These calculated values have been blurred a little, so none is exact.

System: a W atom occupying a Hf lattice site next to a N atom occupying an O lattice site in HfZrO4 (Pc, ordered alloy structure) (remark: N_O–W_Hf(+5) may not be converged; a level of N_O–W_Hf may be missing); functional: approximate HSE06 hybrid DFT; (5+/3+) defect level above the top of the valence band: 1.73 eV.
Checked the approximate r2SCAN meta-GGA (+/-) defect level above the top of the valence band for a Mg atom occupying a Si lattice site next to a F atom occupying a C lattice site in 4H-SiC and got 1.68 eV.
Modelling a Mg atom occupying a Ga lattice site next to antisite Ga on the As sublattice in zinc blende GaAs with approximate HSE06 hybrid DFT, one finds that the (3+/0) defect level above the top of the valence band is about -0.52 eV.
Using approximate HSE06 hybrid DFT, we find that the (+/0) defect level above the top of the valence band for an Al atom occupying a Sn lattice site next to an Al atom occupying a Sn lattice site in rutile SnO2 (P42/mnm) is about 0.74 eV.
Here the (0/-) defect level above the top of the valence band for a vacancy on the N sublattice next to a vacancy on the Al sublattice in wurtzite AlN is given by approximate r2SCAN meta-GGA as about 1.28 eV.
For a vacancy on the As sublattice next to antisite Ga on the As sublattice in zinc blende GaAs (remark: Ga_As–v_As can rearrange into a lower defect), the approximate HSE06 hybrid DFT (0/-) defect level above the top of the valence band is 0.43 eV.
For reference, the approximate r2SCAN meta-GGA (0/-) defect level above the top of the valence band for La on Hf's site in HfO2 (Pca21) is 0.6 eV.
What does approximate r2SCAN meta-GGA give for the (0/2-) defect level above the top of the valence band of an Y atom occupying a Zr lattice site next to a Ga atom occupying a Hf lattice site in HfZrO4 (Pc, ordered alloy structure)? about 0.52 eV.
Note on N on O's site next to Sb on Sn's site in rutile SnO2 (P42/mnm) (remark: N_O–Sb_Sn(+6) may not be converged; the host may rearrange around N_O–Sb_Sn(+6)): (6+/+) defect level above the top of the valence band with approximate r2SCAN meta-GGA is about -0.3 eV.
The (+/0) defect level above the top of the valence band that approximate r2SCAN meta-GGA assigns to Cl on C's site next to interstitial C in 4H-SiC (P63mc) (remark: Cl_C–C_i(+1) has rearranged away from the named sites; Cl_C–C_i(0) has rearranged away from the named sites) is 1.8 eV.
The approximate HSE06 hybrid DFT functional places the (0/-) defect level above the top of the valence band for a Si atom occupying a B lattice site next to antisite As on the B sublattice in zinc blende BAs at about 1.58 eV.
We report the approximate r2SCAN meta-GGA (7+/5+) defect level above the top of the valence band for S on O's site next to Ta on Hf's site in monoclinic HfO2 (P21/c) (remark: the host may rearrange around S_O–Ta_Hf(+7); S_O–Ta_Hf(+7) may not be converged; S_O–Ta_Hf(+5) may not be converged; the host may rearrange around S_O–Ta_Hf(+5); a level of S_O–Ta_Hf may be missing) as 0.59 eV.
The approximate r2SCAN meta-GGA data give the (2+/+) defect level above the top of the valence band for a vacancy on the Ga sublattice next to a Hf atom occupying an In lattice site in InGaZnO4 (P2/m, ordered alloy structure) (remark: Hf_In–v_Ga(+2) can rearrange into a lower defect; the host may rearrange around Hf_In–v_Ga(+2); the host may rearrange around Hf_In–v_Ga(+1); Hf_In–v_Ga can rearrange into a lower defect) as about -0.1 eV.
Approximate HSE06 hybrid DFT predicts the (5+/3+) defect level above the top of the valence band for a Zn atom occupying a Ga lattice site next to a S atom occupying an O lattice site in beta-Ga2O3 (remark: S_O–Zn_Ga(+5) can rearrange into a lower defect; S_O–Zn_Ga(+5) has rearranged away from the named sites; S_O–Zn_Ga(+5) may not be converged; the host may rearrange around S_O–Zn_Ga(+5)) to be 1.11 eV.
Entry for a vacancy on the Zr sublattice next to a Si atom occupying a Hf lattice site in HfZrO4 (Pc, ordered alloy structure) (remark: Si_Hf–v_Zr(0) can rearrange into a lower defect; the host may rearrange around Si_Hf–v_Zr(0); the host may rearrange around Si_Hf–v_Zr(-1); Si_Hf–v_Zr can rearrange into a lower defect): approximate PBE0 (0/-) defect level above the top of the valence band = 1.23 eV.
As for Nb on Hf's site next to interstitial F in monoclinic HfO2 (P21/c) (remark: Nb_Hf–F_i can rearrange into a lower defect), the (-/2-) defect level above the top of the valence band with approximate PBE0 comes out at 4.90 eV.
For a vacancy on the O sublattice next to an Al atom occupying a Zn lattice site in InGaZnO4 (P2/m, ordered alloy structure), the (3+/+) defect level above the top of the valence band expected from approximate r2SCAN meta-GGA is about 1.0 eV.
The approximate HSE06 hybrid DFT prediction for the (3+/2+) defect level above the top of the valence band of a W atom occupying a Hf lattice site next to a Ba atom occupying a Hf lattice site in monoclinic HfO2 (P21/c) (remark: the host may rearrange around Ba_Hf–W_Hf(+2); the host may rearrange around Ba_Hf–W_Hf(+3)) is 0.22 eV.
